Output of a DFT surrogate for real and hypothetical materials (not calculations)

Calculations on SrNb₂S₂ in I4₁/amd with ML-r²SCAN+rVV10 yield a rigidity modulus of 34.0 GPa.
Calculations on a fluorine vacancy in SiSF₈ in P1 with ML-DFT-HSE06 (remark: further charges may be stable) yield a (0/-1) thermodynamic transition level above the valence band edge of 5.32 eV.
With ML-r²SCAN+rVV10 with HSE06 band edges, we obtain for LaBO₃(101) [Pnma]/SrTe(100) [Fm3̄m] a valence band offset of LaBO₃ with respect to SrTe of -3.03 eV.
With ML-RPBE, we obtain for the (0001) surface of Sc₉NbVGe₆C₂ in P3̄ a RPBE-calculated adsorption energy E_ads for OH of -2.18 eV.
Calculations on CsSc₉Ir₈Pt₄Al₅Te₂ in P3m1 with ML-DFT-r2SCAN yield a rigidity modulus of 40.7 GPa.
With ML-DFT (LDA), we obtain for the (112) surface of molybdenum monocarbide (MoC) in I4₁md an E_surf of 3.74 J/m^2.
Calculations on Im-3m Ta(110) on P42/mnm NiF2(110), fit 2 with ML-r²SCAN+rVV10 (remark: this method failed a lab check) yield a work per unit area to separate the interface into two free surfaces of 1.81 J/m^2.
With ML-DFT-r2SCAN, we obtain for amorphous Ge24Sb15As22Te39 (remark: a learned potential made the glass) a low-frequency dielectric constant of 28.5.
With ML-r²SCAN+rVV10, we obtain for H36C18I15Br5N4 in Imma a hole mass of 1.62 m_0.
With ML-HSE06 with spin–orbit coupling, we obtain for the GaAs₁₋ₓSbₓ (x = 0.4375)/AlAs₁₋ₓPₓ (x = 0.4375) heterojunction, pseudomorphic on GaAs(001) (remark: this method failed a lab check) a conduction band offset of AlAs₀.₅₆₂₅P₀.₄₃₇₅ with respect to GaAs₀.₅₆₂₅Sb₀.₄₃₇₅ of -0.29 eV.
Calculations on a-P₂₀.₈Ca₉Al₃.₇O₆₆.₅ with ML-r²SCAN+rVV10 (remark: a learned potential made the glass) yield a formation energy of -2.78 eV/atom.
With ML-DFT-PBEsol, we obtain for Zr₃Ga₆B₂Ru in P6₃/mmc a predicted electronic band gap of 0.00 eV.
Calculations on an amorphous SiO₂–HfO₂ dielectric stack incorporating a layer of Lu–Mo–O with cation fractions of 75% Lu and 25% Mo with ML-DFT-r2SCAN (remark: a learned potential made the glass; this method failed a lab check; the HfO2 is largely crystalline) yield a Vth shift of -0.153 V.
With ML-HSE06 with spin–orbit coupling, we obtain for the InₓGa₁₋ₓAs (x = 0.625)/AlAs₁₋ₓSbₓ (x = 0.375) heterojunction, pseudomorphic on InP(001) (remark: this method failed a lab check) a conduction band offset of AlAs₀.₆₂₅Sb₀.₃₇₅ with respect to In₀.₆₂₅Ga₀.₃₇₅As of 0.89 eV.
Calculations on Hf(0001)/GeO₂(110) (rutile structure) with ML-r²SCAN+rVV10 with HSE06 band edges yield an electron Schottky barrier of 0.35 eV.
Calculations on the (110) surface of gallium arsenate (GaAsO₄) in Pnc2 with ML-r²SCAN+rVV10 yield an E_surf of 1.29 J/m^2.